Bi14WO24 (P1)
functional: ML-DFT (r2SCAN)
formation energy: -1.4 eV per atom